Output of a DFT surrogate for materials that may not exist (not simulated directly).

## barium niobium oxide (Ba4Nb2O9) (space group No. 150)
ML-r2SCAN results
hole effective mass: 10.4 m₀

## KNaSc2As2O (space group P-1)
ML-r2SCAN results
hole effective mass: 0.60 m₀

## O6H3N2SCl (space group No. 2)
ML-r2SCAN+rVV10 results
hole effective mass: 14.4 m₀

## Se13H11BBa2Cs2O (space group No. 2)
ML-r2SCAN+rVV10 results
hole effective mass: 4.9 m₀

## sodium uranium chloride (NaUCl4) (space group No. 15)
ML-r2SCAN+U results
hole effective mass: 7.3 m₀

## LaB5At2H10 (space group Cmc21)
ML-r2SCAN+rVV10 results
hole effective mass: 1.79 m₀

## cesium rubidium lead iodide (CsRb2Pb2I7) (space group No. 12)
ML-r2SCAN+rVV10 results
hole effective mass: 0.58 m₀

## ordered Sr0.5Ba0.5CrO4 (space group No. 148)
ML-r2SCAN+U results
hole effective mass: 5.8 m₀

## CaScON (space group No. 123)
ML-r2SCAN results
hole effective mass: 0.41 m₀

## PbMnGeO4 (space group No. 62)
ML-r2SCAN+U+rVV10 results
hole effective mass: 6.6 m₀

## strontium mercury sulfide (SrHgS2) (space group No. 115)
ML-r2SCAN+rVV10, without spin-orbit coupling, averaged at 300 K, over all directions results
direction-averaged hole mass: 1.07 m₀

## bismuth gold oxide (BiAuO2) (space group No. 15)
ML-r2SCAN, averaged at 300 K, over all directions results
direction-averaged hole mass: 1.18 m₀